Estimated by a model fitted to DFT

Crystal & Theory & Remark & Work of separation [J/m²] \\
\hline
Ir$_{2}$P (110)/Na$_{3}$PaF$_{8}$ (110) stack & estimated r2SCAN+rVV10 & this method failed a lab check: work of separation & 0.43 \\
Cu$_{3}$Sn (100)/rhombohedral Ga$_{2}$O$_{3}$ (01$\bar{1}$2) stack & estimated r2SCAN+rVV10 & this method failed a lab check: work of separation & 1.21 \\
PtIn$_{2}$ (110)/Ca$_{3}$PN (110) stack & estimated r2SCAN+rVV10 & this method failed a lab check: work of separation & 1.54 \\
YNiBi (110)/Cu$_{2}$CdGeTe$_{4}$ (001) stack & estimated r2SCAN+rVV10 & - & 1.33 \\
F-43m CdTe(100) on P4/nmm LaSF(001) & estimated r2SCAN+rVV10 & - & 0.34 \\
TiN (100)/KMnF$_{3}$ (100) stack & estimated r2SCAN+rVV10 & this method failed a lab check: work of separation & 1.95 \\
Os (0001)/KMgH$_{3}$ (110) stack & estimated r2SCAN+rVV10 & this method failed a lab check: work of separation & 1.72 \\
Mn$_{5}$Ge$_{3}$ (10$\bar{1}$0)/β-Co (110) stack & estimated r2SCAN+rVV10 & - & 3.59 \\
P4/mmm MnPt(110) on Pm-3m YMg(100) & estimated r2SCAN+rVV10 & - & 3.35 \\
P6222 NbGe2(10-10) on F-43m TaRuSb(110) & estimated r2SCAN+rVV10 & this method failed a lab check: work of separation & 2.69 \\
hexagonal La (0001)/SrMg$_{2}$N$_{2}$ (0001) stack & estimated r2SCAN+rVV10 & this method failed a lab check: work of separation & 1.29 \\
MnIr (112)/CdBr$_{2}$ (0001) [4H polytype] stack & estimated r2SCAN+rVV10 & this method failed a lab check: work of separation & 0.53 \\
Rh (100)/Ca$_{2}$PI (10$\bar{1}$4) stack & estimated r2SCAN+rVV10 & this method failed a lab check: work of separation & 2.07 \\
LuN (100)/monoclinic ZrO$_{2}$ (11$\bar{1}$) stack & estimated r2SCAN+rVV10 & - & 1.23 \\
Ba$_{3}$SnO (111)/NiGe (101) stack & estimated r2SCAN+rVV10 & - & 2 \\
BaAg$_{2}$ (112)/Cu (110) stack & estimated r2SCAN+rVV10 & - & 2.09 \\